Estimated by a model fitted to DFT

We ran ML-DFT-HSE06 on Li on Ga's site next to Sc on Ga's site in zinc-blende GaSb (space group F-43m) (remark: shallow levels aren't counted) and found that its double acceptor level (−2/−1) above E_v is 0.12 eV. When the N_Ga–Vac_N pair in wurtzite gallium nitride (space group P6₃mc) is calculated with ML-predicted DFT-HSE06, the E_b (positive means attraction) for neutral defects is 2.93 eV. When migration of the Br_O–Vac_O pair in rutile germania (singly positive) is calculated with ML-estimated DFT-r2SCAN, the migration barrier is 3.64 eV. We ran estimated DFT-HSE06 on the Mn_Zr–W_Hf pair in HfZrO₄ (HZO) (space group Pc) (ordered alloy) (remark: shallow levels aren't counted) and found that its transition level (+3/+4) above E_v is 0.34 eV.